96SiO2–4ZnO glass (mol%) by ML-r2SCAN+rVV10 (remark: a learned potential made the glass) -> formation energy E_f -2.95 eV/atom
Ba2NpS6Sn (P21/c, #14), point defect Li_i by an ML model of the study of a defect (r2SCAN+rVV10, against HSE06's band edges) (remark: further charges may be stable) -> formation energy of the defect with the Fermi level at mid-gap, under growth conditions that favour it 0.22 eV
Ga2Ti7 (P-3m1, #164) by ML-DFT (r2SCAN) -> plasma frequency ωp 1.99 eV
Pb3CdRu4O14 (Pmna) by ML-DFT (r2SCAN) -> bulk modulus 160 GPa
AuGdO3 (Pbcm, #57) by ML-DFT (r2SCAN) -> predicted energy band gap 2.20 eV
LaPt2/InGaP2(001) interface by ML-r2SCAN with HSE06 band edges (remark: this method failed a lab check) -> φBn 0.61 eV
C20H12Ag2O4 (C2/c, #15) by ML-r2SCAN+rVV10 (remark: without LO-TO splitting) -> highest-frequency Γ mode without LO–TO splitting 3234 cm^-1
Sc4In (I4/mmm) by ML-DFT (r2SCAN) -> predicted energy band gap 0.00 eV
Ca2O4Zr (Pbca, #61) by ML-hybrid DFT (HSE06) -> ε_inf 3.61
silver indium diselenide (AgInSe2) (R-3m, #166), Ag_i diffusion, path: the easiest by ML-r2SCAN on a learned potential's paths -> activation barrier for hopping 0.06 eV
C8H4F3N (P21/c), O on F's site by ML-hybrid DFT (HSE06) (remark: further charges may be stable) -> (+/0) level relative to the valence band maximum 0.21 eV
InGaAs (31.25% In)–In0.25Ga0.75As0.25P0.75 heterointerface, pseudomorphic on In0.875Al0.125As(001) by ML-HSE06 with spin–orbit coupling (remark: this method failed a lab check) -> valence band offset ΔEv (positive if lower in In0.25Ga0.75As0.25P0.75) 0.11 eV
Ni(111) deposited on Ga2O3(11−20) (corundum type) by ML-r2SCAN+rVV10 with HSE06 band edges -> φBn 0.95 eV
crystalline NbZr/a-HfSiO4 gate stack, with 7 interfacial O atoms per nm² by ML-DFT (r2SCAN) (remark: a learned potential made the glass) -> unrelaxed interfacial separation energy per unit area 1.82 J m⁻²
Cd12GeSe16Zn3 (I-43m, #217) by ML-evGW0 -> predicted energy band gap 1.43 eV
Cu2Ni2O5 (C2/c, #15), O_Ni–Ni_O double antisite, charge: 0 by ML-DFT (r2SCAN) -> formation energy of a close antisite pair 4.39 eV